Surrogate-model predictions for known or invented materials (not calculations):

With ML-DFT-r2SCAN, we obtain for Cu15Y2Li2Si2 in C2/m an ε″ (interband, 2 eV) of 11.2.
Calculations on In2RhPu4Se in P2/m with ML-r²SCAN+rVV10 yield an ε″ (interband, 2 eV) of 17.2.
With ML-r²SCAN+rVV10, we obtain for Sr2CaIn2Sb4 in Fm-3m an ε″ (interband, 2 eV) of 9.9.
Calculations on PAg in R-3m with ML-DFT-r2SCAN yield an ε″ (interband, 2 eV) of 8.9.
Calculations on Mg2YGeSi in Cmmm with ML-DFT-r2SCAN yield an ε″ (interband, 2 eV) of 19.4.
Calculations on AuGaY2 in Amm2 with ML-DFT-r2SCAN yield an ε″ (interband, 2 eV) of 15.2.
Calculations on ZrRh4Al3 in R-3m with ML-DFT-r2SCAN yield an ε″ (interband, 2 eV) of 16.4.
Calculations on Pd2Pt3B2 in C2/m with ML-DFT-r2SCAN yield an ε″ (interband, 2 eV) of 16.4.
Calculations on Ba2MgN4In3 in P-4m2 with ML-DFT-r2SCAN yield an ε″ (interband, 2 eV) of 3.75.
Calculations on TaZn6Te in P4/mmm with ML-DFT-r2SCAN yield an ε″ (interband, 2 eV) of 22.1.
Calculations on NiScGe2 in Cmcm with ML-DFT-r2SCAN yield an ε″ (interband, 2 eV) of 19.6.
With ML-DFT-r2SCAN, we obtain for GaInAu2 in P21/m an ε″ (interband, 2 eV) of 20.9.
With ML-DFT-r2SCAN, we obtain for PdRuLaGe2 in P312 an ε″ (interband, 2 eV) of 15.5.
With ML-DFT-r2SCAN, we obtain for Au12CuV3Mg12F36 in R-3m an ε″ (interband, 2 eV) of 0.633.
Calculations on Ag5CaGa8 in I-4 with ML-DFT-r2SCAN yield an ε″ (interband, 2 eV) of 27.5.
Calculations on SrMg2ClZn in I4mm with ML-DFT-r2SCAN yield an ε″ (interband, 2 eV) of 11.6.